{"compound": "Pd3CuAl2", "space_group": "#65", "system": "(010) surface", "method": "ML-r2SCAN", "adsorption energy of CO calculated with the r²SCAN functional [eV]": -0.83}
{"compound": "BaZn3In6Bi3As6", "space_group": "#166", "system": "(10-11) surface", "method": "ML-RPBE", "RPBE ΔE_ads(*H) [eV]": 0.05}
{"compound": "Co4Ir", "space_group": "#87", "system": "(001) surface", "method": "ML-RPBE", "RPBE-calculated adsorption energy E_ads for CH3 [eV]": 0.64}
{"compound": "AgAl3", "space_group": "#63", "system": "(021) surface", "method": "an ML model of the study of adsorption in HSE06 (starting from r²SCAN's structures)", "energy of adsorption of CO from the Heyd–Scuseria–Ernzerhof (HSE06) functional [eV]": -0.46}
{"compound": "Ca2As2O7", "space_group": "C2/m", "system": "(110) surface", "method": "ML-r2SCAN", "ΔE_O* (r2SCAN) [eV]": 3.33}
{"compound": "BaPdAgIn", "space_group": "#160", "system": "(11-23) surface", "method": "ML-r2SCAN", "ΔE_S* (r2SCAN) [eV]": -2.18}
{"compound": "Mg6Co2Cu2NiRh", "space_group": "#28", "system": "(100) surface", "method": "ML-r2SCAN", "ΔE_O* (r2SCAN) [eV]": -1.48}
{"compound": "NiPt3Sb4", "space_group": "#11", "system": "(012) surface", "method": "an ML model of the study of adsorption in HSE06+D4 (starting from r²SCAN's structures)", "energy of adsorption of sulfur from D4-corrected HSE06 [eV]": -0.26}